Estimates from a network trained on simulations for real and hypothetical materials (not calculations):

Formula; Space group; Method; Shear modulus G [GPa]
Pt₅B₂; C2/c; ML-DFT (PBEsol); 47.4
Mg₁₃Al₄Sb₂Si₂O₂₈; C2/m; ML-r²SCAN+U; 99
YAuGeS₃; Cmcm; ML-r2SCAN meta-GGA; 23.6
Ti₃FeSiSnSbO₁₂; P1̄; ML-r²SCAN+U+rVV10; 42.2
ScIr₂Al; Fm3̄m; ML-r2SCAN meta-GGA; 117
BaBiCo₂Se₆; P4/mmm; ML-r²SCAN+U; 23.0
SrGdSn₂Ge₂Ru₄; P2/m; ML-r2SCAN meta-GGA; 55
LiNbV₆Cd₇Ru₅; Cmmm; ML-r2SCAN meta-GGA; 46.3
ORuIr₂; P4/mmm; ML-r2SCAN meta-GGA; 180
CaBe2Ge2-type SmNi₂As₂; -; ML-r2SCAN meta-GGA; 55
PdSi7O16; C2; ML-r2SCAN meta-GGA; 32.4
ScSnGeO₅; P4̄2m; ML-r2SCAN meta-GGA; 52
Sc₄Co₂Sn₅; P2/m; ML-r2SCAN meta-GGA; 47.2
VO(BO₃); P1̄; ML-r²SCAN+rVV10; 23.2
KAlTe2; I4/mcm; ML-r²SCAN+rVV10; 15.6
Zr₂PdPt₉; P4/mmm; ML-r2SCAN meta-GGA; 91